Rough figures, taken from calculations and perturbed at random.

With the approximate HSE functional, the metastable (+2/+1) CTL below the CBM for a defect pair of a N-on-O substitution and a Sn-on-In substitution (N_O–Sn_In) in indium gallium zinc oxide InGaZnO4 (No. 10, an ordered alloy) works out to about 2.9 eV.
Going by approximate HSE, the metastable (0/-1) CTL below the CBM for As on Si's site next to Ge on Si's site in alpha-quartz SiO2 (P3221) should be about 3.4 eV.
The approximate HSE functional places the metastable (0/-1) CTL below the CBM for a defect pair of a S-on-O substitution and the O self-interstitial (S_O–O_i) in low quartz (SiO2) at about 2.4 eV.
The metastable (-1/-2) CTL below the CBM obtained with approximate HSE for a defect pair of a F-on-O substitution and a Ti-on-Al substitution (F_O–Ti_Al) in sapphire (Al2O3) is 0.91 eV.
The metastable (+1/0) CTL below the CBM for a defect pair of a P-on-Si substitution and a H interstitial defect (P_Si–H_i) in zincblende SiGe (No. 216, an ordered alloy), according to approximate HSE, is 0.99 eV.
Based on approximate HSE, the metastable (+1/0) CTL below the CBM for a defect pair of a F-on-O substitution and an O monovacancy (F_O–V_O) in HfSiO4 (No. 141) is estimated at about 1.7 eV.
In the approximate HSE description of a defect pair of a Si-on-C antisite defect and an O interstitial defect (Si_C–O_i) in 4H-SiC, the metastable (+1/0) CTL below the CBM is about 2.2 eV.
When a defect pair of a Ge-on-Si substitution and a Ge-on-Si substitution (Ge_Si–Ge_Si) in β-Si3N4 is treated with approximate HSE, the metastable (-1/-2) CTL below the CBM is 2.6 eV.
The metastable (-1/-2) CTL below the CBM that approximate HSE assigns to a defect pair of a B-on-Be substitution and a Be monovacancy (B_Be–V_Be) in α-BeO is about 0.36 eV.
For a defect pair of a Ga-on-Sn substitution and a K-on-Sn substitution (Ga_Sn–K_Sn) in alpha-SnO, approximate HSE gives the metastable (0/-1) CTL below the CBM as -0.66 eV.
For a system consisting of a defect pair of an Al-on-Hf substitution and a Si-on-Hf substitution (Al_Hf–Si_Hf) in hafnium zirconium oxide HfZrO4 (No. 7, an ordered alloy) (remark: some electrons of Al_Hf–Si_Hf(-3) may be the host's own), the approximate HSE metastable (-2/-3) CTL below the CBM is about 0.55 eV.
In the approximate HSE description of a defect pair of an In-on-Zn substitution and a Se monovacancy (In_Zn–V_Se) in zincblende ZnSe, the metastable (+3/+2) CTL below the CBM is 2.2 eV.
Approximate HSE | a P-on-Si substitution (P_Si) in Si2N2O (No. 36) | metastable (0/-1) CTL below the CBM | 2.77 eV
Property: metastable (+2/+1) CTL below the CBM; system: a defect pair of a P-on-Si substitution and a H interstitial defect (P_Si–H_i) in zircon-type HfSiO4; approximate HSE value: about 1.49 eV.
